At the ML-HSE06 with spin–orbit coupling level, the Si1−xGex (x = 0.875)–Si1−xGex (x = 0.40625) heterointerface, (001) orientation, at the in-plane lattice constant of Si0.625Ge0.375 (remark: this method failed a lab check) shows an electron barrier from the first layer into the second of -0.23 eV.
According to ML-r2SCAN with HSE06 band edges, Mo2N on Ga2AsP(110) (remark: this method failed a lab check) has an electron barrier of 1.03 eV.
According to ML-r2SCAN+rVV10, Li2KAgSe2 [Ibam] has a hole mass of 0.81 m_e.
At the ML-r2SCAN level, triclinic ordered Ti0.5Zr0.5S2(1-11) [P-1] shows an ionization energy of 6.46 eV.
At the ML-r2SCAN level, a crystalline Zr3Pb/amorphous HfO2 stack (remark: a learned potential made the glass; this method failed a lab check) shows an effective work function of 3.55 eV.
At the ML-r2SCAN level, hexagonal Au6Mg5(11-20) [P63/mcm] shows a surface energy of 0.95 J/m².
At the ML-r2SCAN and r2SCAN+rVV10 level, BeSi2Mo3Se6S5 [Cmcm] shows a static dielectric constant of 9.5.
According to ML-r2SCAN+rVV10 with HSE06 band edges, cubic CaO (100) with a cubic HoTl (110) overlayer (remark: this method failed a lab check; 4f levels left out) has an electron barrier of 0.79 eV.
At the ML-r2SCAN+U level, BaSm2Co3O9 [P-3] (remark: 4f levels left out) shows a predicted band gap of 0.00 eV.
At the ML-r2SCAN level, a neutral Si vacancy in CaHf2Si [Pmma] (Si-rich) shows a formation energy of 3.10 eV.
At the ML-r2SCAN level, the (112) surface of MgBeS2 [I-42d] (from the bulk band edges) shows an ionization energy of 6.62 eV.
According to ML-r2SCAN, monoclinic Sc4RhPd5 [C2/m] has a phonon-limited resistivity at 300 K of 19.3 μΩ cm.
At the ML-r2SCAN level, HfGa3 on ZnO(10-10) shows an interface energy of -0.94 J/m².
At the ML-r2SCAN+U level, Sr7Cu8ZnO16 [Fmm2] shows a predicted band gap of 0.91 eV.
At the ML-r2SCAN+rVV10 level, boron-carbon-nitrogen-hydrogen glass (58 at.% B, 30 at.% C, 9 at.% N and 3 at.% H, 2.817 g/cm3) (remark: a learned potential made the glass) shows a formation energy of 0.15 eV/atom.
According to ML-r2SCAN, orthorhombic Zr3PtC [Cmcm] has a shear modulus of 77 GPa.
According to ML-r2SCAN, trigonal Sc3Ti20Se20S2N2 [P3m1] has a predicted band gap of 0.00 eV.
According to ML-r2SCAN, orthorhombic Pd3RhO6(131) [Cmmm] has a surface energy of 1.26 J/m².
According to ML-r2SCAN, orthorhombic SrLu [Cmcm] has a phonon-limited resistivity at 300 K of 72 μΩ cm.
According to ML-r2SCAN, a V3Rh/amorphous ZrO2 stack (remark: a learned potential made the glass) has a unrelaxed work of separation of 3.33 J/m².
At the ML model of a dielectric-dependent hybrid with spin–orbit coupling level, SrHfO3/Sr0.5Ca0.5ZrO3 on BaSnO3(001) (remark: this method failed a lab check) shows an electron barrier from the first layer into the second of -0.42 eV.
According to ML-r2SCAN, tetragonal RuIrO5(001) [P4/nmm] has a surface energy of 0.62 J/m².
At the ML-r2SCAN+rVV10 level, orthorhombic Ba4P2O [Cmce] shows a shear modulus of 19.3 GPa.
At the ML-r2SCAN level, tetragonal CuIn3P2S2 [P-4m2] shows a predicted band gap of 0.29 eV.